Surrogate-model predictions

| compound | space group | system | theory | remark | result |
|---|---|---|---|---|---|
| h-BN | P6₃/mmc, no. 194 | defect pair of a C atom occupying a N lattice site and a Sc atom occupying a B lattice site (C_N–Sc_B) | estimated hybrid DFT (HSE06) | - | binding energy (positive if they attract) (C_N(0) + Sc_B(0) → C_N–Sc_B(0)) 0.22 eV |
| β-Ga₂O₃ | - | defect pair of a S atom occupying an O lattice site and a Sr atom occupying a Ga lattice site (S_O–Sr_Ga) | surrogate hybrid DFT (HSE06) | - | binding energy (positive if they attract) (between neutral defects) 0.8 eV |
| ZnO | - | defect pair of a S atom occupying an O lattice site and a Ta atom occupying a Zn lattice site (S_O–Ta_Zn) | estimated hybrid DFT (HSE06) | shallow levels aren't counted | transition level above valence band (+2/+1) 2.11 eV |
| GaP | - | Br interstitial migration, charge state +1 | surrogate hybrid DFT (HSE06) | - | migration barrier 1.29 eV |
| monoclinic HfO₂ | P2₁/c, no. 14 | defect pair of a C atom occupying an O lattice site and a Na interstitial defect (C_O–Naᵢ) | estimated hybrid DFT (HSE06) | - | binding energy (positive if they attract) (between neutral defects) 3.25 eV |
| rutile SnO₂ | - | defect pair of an Al atom occupying a Sn lattice site and a Ge atom occupying a Sn lattice site (Al_Sn–Ge_Sn) | ML-predicted hybrid DFT (HSE06) | shallow levels aren't counted | transition level above valence band (+1/0) 0.45 eV |
| SnO | P4/nmm | Zr migration by the interstitial mechanism, tetragonal, charge +4 | estimated hybrid DFT (HSE06) | - | migration barrier 1.26 eV |
| diamond cubic Si | Fd-3m | interstitial Co next to interstitial N | ML-estimated hybrid DFT (HSE06) | shallow levels aren't counted | transition level above valence band (+1/0) 0.19 eV |
| tetragonal TiSrO₃ | I4/mcm, no. 140 | defect pair of a Zr atom occupying a Sr lattice site and an O monovacancy (Zr_Sr–V_O) | ML-hybrid DFT (HSE06) | - | binding energy (positive if they attract) (between neutral defects) 0.1 eV |
| C-type Y₂O₃ | - | defect pair of a S atom occupying an O lattice site and a Sc atom occupying an Y lattice site (S_O–Sc_Y) | estimated hybrid DFT (HSE06) | - | binding energy (positive if they attract) (S_O(0) + Sc_Y(-1) → S_O–Sc_Y(-1)) 0.56 eV |
| InGaAs2 | P-4m2 | Fe migration by the interstitial mechanism, ordered zinc-blende, charge 0 | surrogate DFT (r2SCAN) | - | migration barrier 0.38 eV |
| ZrHfO₄ | Pc, no. 7 | defect pair of a Ge atom occupying a Hf lattice site and a La atom occupying a Hf lattice site (Ge_Hf–La_Hf), chemically ordered alloy | ML-predicted hybrid DFT (HSE06) | shallow levels aren't counted | transition level below conduction band (+2/+1) 5.16 eV |
| AlAs | - | defect pair of an In atom occupying an Al lattice site and a Cr interstitial defect (In_Al–Crᵢ) | estimated hybrid DFT (HSE06) | shallow levels aren't counted | transition level above valence band (+2/+1) 0.37 eV |
| 4H-SiC | P6₃mc, no. 186 | defect pair of a F atom occupying a C lattice site and a K interstitial defect (F_C–Kᵢ) | ML-hybrid DFT (HSE06) | - | binding energy (positive if they attract) (F_C(+3) + K_i(+1) → F_C–K_i(+4)) -1.08 eV |
| InP | - | defect pair of a Hf atom occupying an In lattice site and a W atom occupying an In lattice site (Hf_In–W_In) | ML-hybrid DFT (HSE06) | shallow levels aren't counted | transition level above valence band (+3/+2) 0.32 eV |
| β-Si₃N₄ | P6₃/m, no. 176 | defect pair of a Ba atom occupying a Si lattice site and a P atom occupying a Si lattice site (Ba_Si–P_Si) | surrogate hybrid DFT (HSE06) | shallow levels aren't counted | transition level above valence band (+1/0) 1.36 eV |